Task: estimate the ML-r²SCAN+rVV10 with HSE06 band edges result for tetragonal HfS2 (101) contacted by FeCo (110), coincidence cell 3 (remark: this method failed a lab check).
Answer: electron barrier 0.39 eV

Q: What does ML-r²SCAN+rVV10 with HSE06 band edges give for I41/amd WB(001) on Fm-3m PbS(100) (remark: this method failed a lab check)?
A: The electron barrier is -0.25 eV.

Task: estimate the ML-r²SCAN+rVV10 with HSE06 band edges result for Fm-3m LuS(100) on P-3m1 Ba5Ta4O15(0001) (remark: this method failed a lab check).
Answer: electron barrier 0.34 eV

Task: estimate the ML-r²SCAN+rVV10 with HSE06 band edges result for RbF (100) contacted by ZrGe2 (010), coincidence cell 2 (remark: this method failed a lab check).
Answer: electron barrier 0.78 eV

Q: What does ML-r²SCAN+rVV10 with HSE06 band edges give for Rb2Te (110) contacted by TiN (100), coincidence cell 3 (remark: this method failed a lab check)?
A: The electron barrier is 0.53 eV.

Task: estimate the ML-r²SCAN+rVV10 with HSE06 band edges result for Ga2Se3 (010) contacted by SrPd2 (111) (remark: this method failed a lab check).
Answer: electron barrier 0.72 eV

Task: estimate the ML-r²SCAN+rVV10 with HSE06 band edges result for Fm-3m NbN(100) on Ia-3 Mg3P2(100) (remark: this method failed a lab check).
Answer: electron barrier 0.59 eV

Q: What does ML-r²SCAN+rVV10 with HSE06 band edges give for In2Si2O7 (010) contacted by Hf2S (0001), coincidence cell 3 (remark: this method failed a lab check)?
A: The electron barrier is 0.23 eV.